ML-r2SCAN+rVV10 predicts that the (110) facet of SrCdSi in F-43m, cubic has a surface energy σ of 0.76 J/m2.
ML-r2SCAN+rVV10 gives C17H17N3Sc in C2/c, monoclinic a me* of 6.5 m_0.
ML-r2SCAN predicts that SmB2S2 in P4/mbm has a ρ(300 K) of 36.7 μΩ-cm.
ML-HSE06 gives Be2PoTe in P-4m2 an estimated Eg of 2.13 eV.
ML-PBEsol predicts that the (100) surface of Ti3Sb in Pm-3n has a vacuum work function of 3.63 eV.
ML-r2SCAN predicts that a CTl electrode on amorphous HfSiO4 (remark: a learned potential made the glass; this method failed a lab check) has an EWF of 4.09 eV.
ML-r2SCAN gives GaAs(100) covered by Cd a γ_int of 0.58 J/m2.
ML-HSE06 gives the (10-1) facet of LiMg2Al2PTe4 in P21/c, monoclinic (from the bulk band edges) an IP of 5.92 eV.
ML-HSE06 predicts that Sr2TeF2 in I4/mmm, tetragonal has an ε∞ of 4.07.
ML-r2SCAN gives Ca7Bi16WO32 in P1, triclinic a formation energy from the elements of -1.80 eV/atom.
ML-r2SCAN predicts that K2Ba2NBrI2 in R-3m, rhombohedral has a modulus of rigidity (G) of 11.5 GPa.
ML-HSE06 gives amorphous Al57Si35Mg8 oxide (remark: a learned potential made the glass) an estimated band gap (tail states included) of 5.46 eV.
ML-r2SCAN+rVV10 predicts that Na3GeSn2I9 in P-3c1 has a formation energy from the elements of -0.85 eV/atom.
ML-r2SCAN gives NiPtCuZn in F-43m, cubic a formation energy from the elements of -0.27 eV/atom.
ML-r2SCAN+rVV10 predicts that amorphous Ga11Ge11Te46Se32 (remark: a learned potential made the glass) has a density of 5.08 g/cm^3.
ML-r2SCAN predicts that amorphous (La2O3)0.435(SiO2)0.387(Al2O3)0.177 (remark: a learned potential made the glass) has a formation energy per atom (ΔEf) of -3.44 eV/atom.